Approximate values: calculated results with some random noise added.

The predicted (+/0) thermodynamic transition level below the conduction band edge for a defect pair of an Y dopant on a Hf site and a La dopant on a Hf site (YHf–LaHf) in ordered Hf0.5Zr0.5O2 (No. 7, ordered alloy) (remark: the host may rearrange around La_Hf–Y_Hf(+1)), using approximate hybrid DFT (HSE06), is about 4.70 eV.
This section concerns the WSeS/PtTeSe vdW heterojunction (remark: this method failed a lab check: barrier for holes), whose VBM of the bottom layer relative to the top layer in approximate r²SCAN+rVV10 with HSE06 band edges is -0.04 eV.
The approximate r²SCAN (VASP, on a learned potential's structure, coarse mesh) segregation energy per defect for the C-segregated Σ5(210) boundary in Cu (interstitial position 1) is -0.94 eV.
For a defect pair of an Y dopant on a Hf site and an Al dopant on a Zr site (YHf–AlZr) in ordered Hf0.5Zr0.5O2 (No. 7, ordered alloy), the metastable (0/-) thermodynamic transition level below the conduction band edge expected from approximate hybrid DFT (HSE06) is 3.99 eV.
With approximate DFT (r2SCAN), the minimum computed energy of the pair at 4.25 Å relative to the pair at its shortest separation (total charge -2) for a defect pair of an Y dopant on a Zr site and a N dopant on an O site (YZr–NO) in ZrSiO4 (zirconium orthosilicate) (No. 141) is -0.3 eV.
Next is Na (interstitial) at the boundary between the Si0.5Ge0.5 layer and the underlying Si(001) (1.69×10¹⁴ atoms/cm²) (remark: the alloy is an ordered stand-in), where approximate DFT (r2SCAN) puts the partitioning energy (bulk Si0.5Ge0.5 minus bulk Si) at about -0.2 eV.
The approximate PBE0 prediction for the (2+/+) thermodynamic transition level above the valence band edge of a defect pair of an O monovacancy and a F dopant on an O site (VO–FO) in hexagonal lanthanum(III) oxide (No. 164) is 4.6 eV.
For V_Ti-mediated Sn_Ti diffusion in TiO2 (titania) (No. 136, rutile, -4 charge state), we find the approximate hybrid DFT (HSE06) ΔE_m ([0 0 1] direction) to be 2.2 eV.
Modelling interstitial N (N_i) diffusion in Y3Al5O12 (yttrium aluminum garnet) (No. 230, garnet, -1 charge state) with approximate DFT (r2SCAN), one finds that the 3D migration energy E_m (upper bound) is about 1.3 eV.
The (0 0 1) in-plane migration barrier for interstitial B (B_i) diffusion in LaAlO3 (lanthanum aluminum oxide) (No. 167, rhombohedral, +3 charge state), according to approximate hybrid DFT (HSE06), is about 1.6 eV.
